crystal & symmetry & system & functional & result \\
\hline
LuBO3 & Imma & - & ML-r2SCAN+SOC & spin-splitting coefficient α for conduction electrons 0.000 eV Å \\
Ti2Ni11IrPt & Pbcn & - & ML-r2SCAN meta-GGA & imaginary dielectric function ε2 (interband only) at 1.25 eV 52 \\
Ba3GeO5 & P4/ncc & (001) face, from the bulk band edges & ML-HSE06 hybrid DFT & electron affinity (EA) -1.3 eV \\
Ba3Ga3Sn4Ge3Bi2 & Fdd2 & - & ML-r2SCAN meta-GGA & rms Fermi velocity ⟨v_F²⟩^(1/2) 5.5 ×10⁵ m/s \\
Cr3Ga5ZrO14 & P321 & - & ML-HSE06 hybrid DFT & predicted Eg^dir 4.5 eV \\
YScMoO6 & P-31c & - & ML-r2SCAN meta-GGA & electronic dipole polarizability 16 Å³ per formula unit \\
Al3UF6 & P-31m & - & ML-r2SCAN+rVV10 & spin polarization at EF 54 % \\
AlMn4Te8 & F-43m & - & ML-r2SCAN+rVV10 & E_coh 3.3 eV/atom \\
Ti2NbPd & P4/mmm & - & ML-r2SCAN meta-GGA & wavelength of the dip in R(λ) 412 nm \\
KAgCu2S2 & C2/m & - & ML-r2SCAN+rVV10 shifted to the HSE06 gap & lowest photon energy with direct absorption coefficient α_dir ≥ 10 μm⁻¹ 3.3 eV \\
Cu2BeGeTeS3 & Cm & - & ML-HSE06 hybrid DFT & predicted Eg^dir (with SOC) 1.0 eV \\
Mg6AuPt & I4/mmm & - & ML-r2SCAN meta-GGA & E_form (SOC) -0.4 eV/atom \\